Crystal  Theory  Remark  Threshold shift [V]
amorphous SiO2/HfO2 with an oxide layer of 75% Ti and 25% Th  ML-DFT (r2SCAN)  a learned potential made the glass; this method failed a lab check; the HfO2 is largely crystalline  -0.137
amorphous SiO2/HfO2 with a mixed-oxide dipole layer (75% Sr, 25% Dy)  ML-DFT (r2SCAN)  a learned potential made the glass; this method failed a lab check; the HfO2 is largely crystalline  -1.004
amorphous SiO2/HfO2 with a mixed-oxide dipole layer (75% Mg, 25% Cs)  ML-DFT (r2SCAN)  a learned potential made the glass; this method failed a lab check; the HfO2 is largely crystalline  -0.841
amorphous SiO2/HfO2 with a mixed-oxide dipole layer (75% Ac, 25% Na)  ML-DFT (r2SCAN)  a learned potential made the glass; this method failed a lab check; the HfO2 is largely crystalline  -0.920
amorphous SiO2/HfO2 with a mixed-oxide dipole layer (75% Tb, 25% Ag)  ML-DFT (r2SCAN)  a learned potential made the glass; this method failed a lab check; the HfO2 is largely crystalline  -0.702
amorphous SiO2/HfO2 with a mixed-oxide dipole layer (75% Ra, 25% Sr)  ML-DFT (r2SCAN)  a learned potential made the glass; this method failed a lab check; the HfO2 is largely crystalline  -1.187
amorphous SiO2/HfO2 with an oxide layer of P, at 3.6×10¹⁴ cations/cm²  ML-DFT (r2SCAN)  a learned potential made the glass; this method failed a lab check; the HfO2 is largely crystalline  -0.478
amorphous SiO2/HfO2 with a mixed-oxide dipole layer (75% La, 25% Be)  ML-DFT (r2SCAN)  a learned potential made the glass; this method failed a lab check; the HfO2 is largely crystalline  -0.515
amorphous SiO2/HfO2 with a mixed-oxide dipole layer (75% Tc, 25% In)  ML-DFT (r2SCAN)  a learned potential made the glass; this method failed a lab check; the HfO2 is largely crystalline  -0.183
amorphous SiO2/HfO2 with a mixed-oxide dipole layer (75% Sr, 25% Ce)  ML-DFT (r2SCAN)  a learned potential made the glass; this method failed a lab check; the HfO2 is largely crystalline  -0.912
amorphous SiO2/HfO2 with an oxide layer of 75% V and 25% Te  ML-DFT (r2SCAN)  a learned potential made the glass; this method failed a lab check; the HfO2 is largely crystalline  -0.474
amorphous SiO2/HfO2 with a mixed-oxide dipole layer (75% La, 25% Eu)  ML-DFT (r2SCAN)  a learned potential made the glass; this method failed a lab check; the HfO2 is largely crystalline  -0.597
amorphous SiO2/HfO2 with a mixed-oxide dipole layer (75% Dy, 25% W)  ML-DFT (r2SCAN)  a learned potential made the glass; this method failed a lab check; the HfO2 is largely crystalline  -0.265
amorphous SiO2/HfO2 with an oxide layer of 75% W and 25% Ag  ML-DFT (r2SCAN)  a learned potential made the glass; this method failed a lab check; the HfO2 is largely crystalline  -0.519
amorphous SiO2/HfO2 with a mixed-oxide dipole layer (75% Be, 25% Sr)  ML-DFT (r2SCAN)  a learned potential made the glass; this method failed a lab check; the HfO2 is largely crystalline  -0.315
amorphous SiO2/HfO2 with an oxide layer of 75% Tb and 25% U  ML-DFT (r2SCAN)  a learned potential made the glass; this method failed a lab check; the HfO2 is largely crystalline  -0.281
amorphous SiO2/HfO2 with a mixed-oxide dipole layer (50% Ge, 50% W)  ML-DFT (r2SCAN)  a learned potential made the glass; this method failed a lab check; the HfO2 is largely crystalline  -0.198
amorphous SiO2/HfO2 with an oxide layer of 75% La and 25% Sr  ML-DFT (r2SCAN)  a learned potential made the glass; this method failed a lab check; the HfO2 is largely crystalline  -0.815
amorphous SiO2/HfO2 with an oxide layer of 75% In and 25% Sr  ML-DFT (r2SCAN)  a learned potential made the glass; this method failed a lab check; the HfO2 is largely crystalline  -0.513
amorphous SiO2/HfO2 with a mixed-oxide dipole layer (75% Tm, 25% Ac)  ML-DFT (r2SCAN)  a learned potential made the glass; this method failed a lab check; the HfO2 is largely crystalline  -0.345
amorphous SiO2/HfO2 with a mixed-oxide dipole layer (50% Ca, 50% Ti)  ML-DFT (r2SCAN)  a learned potential made the glass; this method failed a lab check; the HfO2 is largely crystalline  -0.442
amorphous SiO2/HfO2 with a mixed-oxide dipole layer (75% In, 25% Gd)  ML-DFT (r2SCAN)  a learned potential made the glass; this method failed a lab check; the HfO2 is largely crystalline  -0.222
a-SiO2/ZrO_x/a-HfO2 (3.6×10¹⁴ Zr atoms/cm² in the interlayer)  ML-DFT (r2SCAN)  a learned potential made the glass; this method failed a lab check; the HfO2 is largely crystalline  -0.091
amorphous SiO2/HfO2 with an oxide layer of 50% Ho and 50% Yb  ML-DFT (r2SCAN)  a learned potential made the glass; this method failed a lab check; the HfO2 is largely crystalline  -0.318